These calculated values have been blurred a little, so none is exact.

For a N–N defect pair (N_O–N_O) in zircon-type HfSiO₄ (remark: the host may rearrange around N_O–N_O(+3)), the binding energy (N_O⁺ + N_O²⁺ → (N_O–N_O)³⁺, positive if bound) at the approximate r2SCAN meta-GGA level of theory is about 3.40 eV.
Result for diffusion of Nb-site Ta via Nb vacancies in bcc Nb, approximate r2SCAN meta-GGA level, E_bind of the vacancy-impurity complex (attractive if > 0): about 0.0 eV.
The approximate r2SCAN (VASP, relaxed) functional places the segregation energy with respect to a bulk site for phosphorus replacing silicon at site 1 (surrounded by 3 Ge and 1 Si) in atomic layer 2 of sample 4 of an amorphous Ni₀.₅₀(Si,Ge)0.50 contact on Si₀.₅Ge₀.₅ at -1.04 eV.
The binding energy (N_O⁴⁺ + V_In⁰ → (N_O–V_In)⁴⁺, positive if bound) that approximate HSE06 hybrid DFT assigns to a vacancy–N defect pair (V_In–N_O) in indium gallium zinc oxide InGaZnO₄ (P2/m, No. 10, atomically ordered alloy) (remark: N_O–v_In(+4) may not be converged; N_O(+4) may not be converged; the host may rearrange around v_In(0)) is 5.42 eV.
Applied to β-Ga₁.₅Al₀.₅O₃/β-In₀.₅Al₁.₅O₃ grown on β-Ga₂O₃(010) (remark: this method failed a lab check: barrier for holes), approximate dielectric-dependent hybrid with spin–orbit coupling gives the VBM of β-Al₀.₅Ga₁.₅O₃ relative to β-Al₁.₅In₀.₅O₃ as about 0.18 eV.
Note on platinum containing dissolved titanium at 500 kelvin: ΔG_seg (bulk → GB) with approximate r2SCAN meta-GGA is about 0.11 eV.
We report the approximate r2SCAN meta-GGA CBM of In₀.₅Al₀.₅As relative to InP for the interface of In0.5Al0.5As on InP(001) as 0.30 eV.
For a system consisting of a H–P defect pair (Hᵢ–P_Si) in hafnon (HfSiO₄) (remark: some electrons of P_Si–H_i(-4) may be the host's own), the approximate HSE06 hybrid DFT E(4−/2−) - E_VBM is 6.43 eV.
Approximate r2SCAN meta-GGA puts the partitioning energy (bulk Si₀.₅Ge₀.₅ minus bulk Si) for S substituting for Ge or Si at the Si₀.₅Ge₀.₅/Si(111) heterointerface (2D concentration of 1.95×10¹⁴ atoms per cm²) (remark: the alloy is an ordered stand-in) at 0.02 eV.
Note on diffusion of Hf-site Ti via Hf vacancies in monoclinic HfO₂ (charge state -4): upper limit on E_mig for (1 0 0) in-plane diffusion with approximate r2SCAN meta-GGA is about 2.8 eV.
For interstitial Ti (Tiᵢ) diffusion in bixbyite In₂O₃ (charge state +4) (remark: In r2SCAN a form with the displaced host atom further from the guest, or the host further rearranged, lies up to 0.2 eV below the lowest compact form), the approximate HSE06 hybrid DFT migration barrier in all three dimensions is 1.02 eV.
Approximate r2SCAN meta-GGA highest solute-jump saddle-point energy E_sp for diffusion of Ga-site Ti via Ga vacancies in zinc-blende GaSb (charge state -2): about 0.74 eV.
The E_bind of the vacancy-impurity complex (attractive if > 0) obtained with approximate r2SCAN meta-GGA for diffusion of Au-site Ni via Au vacancies in fcc Au (remark: 2 of the search's elastic bands or relaxations gave no result, which could hide a lower path) is 0.01 eV.
